Machine-learning estimates (not calculations):

| crystal | space group | case | method | result |
|---|---|---|---|---|
| Si₁₀H₁₄CdN₈O₂ | P-1 | - | ML-r2SCAN+rVV10 | hole mass 5.2 m_e |
| K₃BeH₅ | I4/mcm | - | ML-r2SCAN | hole mass 1.55 m_e |
| Zn₃O₂F₂ | C2/m | - | ML-r2SCAN+rVV10 | hole mass 1.77 m_e |
| BiGa₂O₅ | P-1 | - | ML-r2SCAN+rVV10 | hole mass 4.3 m_e |
| Sr₆Ca₄TaBi₃O₁₇ | P-1 | - | ML-HSE06 with spin-orbit coupling where it matters, averaged at 300 K, over all directions | mean hole mass in HSE06 1.12 mₑ |
| AgGaTeSe | Cc | carriers: holes | ML-HSE06 with spin-orbit coupling where it matters, averaged at 300 K, over all directions | mean hole mass in HSE06 0.41 mₑ |
| CaRu₂O₆ | Pnma | - | ML-r2SCAN | hole mass 3.6 m_e |
| Li₄CoTaO₆ | P321 | - | ML-r2SCAN+U | hole mass 7.6 m_e |
| CaMg₂SnS₄ | P2/m | - | ML-r2SCAN+rVV10 | hole mass 0.52 m_e |
| Ca₂PbZrO₆ | P2₁/c | - | ML-r2SCAN | hole mass 3.3 m_e |
| K14Bi6Te8O33 | P-3m1 | - | ML-r2SCAN | hole mass 1.52 m_e |
| CsRbHfBr₄F₂ | C2/m | - | ML-r2SCAN+U | hole mass 2.58 m_e |
| K₂SeBr₂Cl₄ | I4/mmm | - | ML-r2SCAN+rVV10 | hole mass 1.38 m_e |
| Ba₃PuHf₂O₉ | P-3m1 | - | ML-r2SCAN | hole mass 6.5 m_e |
| C₁₅H₁₇FN₂O₂ | P-1 | - | ML-r2SCAN+rVV10 | hole mass 11.2 m_e |
| KP₇ | Pbcm | - | ML-r2SCAN+rVV10 | hole mass 1.80 m_e |
| Rb3LiTh2S6 | C2/m | - | ML-r2SCAN+rVV10 | hole mass 3.11 m_e |
| Rb4Si9B12Pb6O44 | P21 | - | ML-r2SCAN | hole mass 8.8 m_e |
| RbCeAgS₃ | P2₁ | - | ML-r2SCAN+rVV10 | hole mass 2.18 m_e |
| C₁₀H₁₈CoN₂O₈ | P2₁/c | - | ML-r2SCAN+rVV10 | hole mass 17.9 m_e |
| Ag₂GeF₆ | P2₁/c | - | ML-r2SCAN | hole mass 16.1 m_e |
| TlCr(TeO₄)₂ | R-3 | - | ML-r2SCAN+U | hole mass 9.5 m_e |
| HgCd2S2F2 | C2/m | - | ML-r2SCAN | hole mass 1.27 m_e |
| ordered RbNa₀.₂₅Li₀.₇₅SnS₂ | C2/m | - | ML-r2SCAN+rVV10 | hole mass 1.32 m_e |
| Rb₃LiNiSeO₆ | C2/m | - | ML-r2SCAN+U | hole mass 8.7 m_e |
| C₆H₂Br₂ClF | P2₁/c | - | ML-r2SCAN+rVV10 | hole mass 5.1 m_e |
| Tb₃TcO₄(SO₃)₂F | Pnna | - | ML-r2SCAN | hole mass 14.0 m_e |
| NiIrO(PO4) | P21/c | - | ML-r2SCAN+U | hole mass 3.4 m_e |
| Bi₂CdS₄ | R-3m | - | ML-HSE06 with spin-orbit coupling where it matters, averaged at 300 K | mean hole mass in HSE06 0.77 mₑ |
| ordered Cs₀.₅Rb₀.₅NO₃ | C2/c | - | ML-r2SCAN | hole mass 17.3 m_e |
| C₆H₁₄FEuSr₁₀O₇ | P-1 | - | ML-r2SCAN+rVV10 | hole mass 13.0 m_e |
| Mg₃Sb₄(N₂H₄)₂(OH)₂Te₈ | P-1 | - | ML-r2SCAN+rVV10 | hole mass 0.88 m_e |